Surrogate-model predictions for possibly hypothetical materials (not simulated directly):

Within ML-r2SCAN, La₈O₄Si₆Sn₉ in No. 76 is found to have a unscreened plasma energy of free electrons of 2.1 eV.

Within ML-r2SCAN, Ba2CuO2F2 in I4/mmm is found to have an elastic constant (C11) of 161 GPa.

Within ML-r2SCAN, Mg4Al3In4Ga in P4mm is found to have a cohesive energy with spin-orbit coupling of 2.5 eV/atom.

Within ML-r²SCAN shifted to the HSE06 gap, Ca3Zn2TiSi2As6O20 in P-3c1 is found to have a refractive index at 589 nm (across c) of 1.9.

Within ML-r2SCAN, BaCa₃Pd in No. 221 is found to have a states at the Fermi level of 0.62 per eV per atom.

Within ML-r2SCAN, BeCsF₄Na in No. 63 (T = 300 K) is found to have a lattice thermal conductivity of 1.4 W/(m K).

ordered Hf₀.₅Ti₁.₅Ga in No. 26 was studied in ML-r2SCAN, where its reflectance (633 nm) equals 54 %.

Within ML-r2SCAN, Al₃CuNi₂Zr₃ in No. 189 is found to have a mean interband ε2 from 800 to 2500 nm of 39.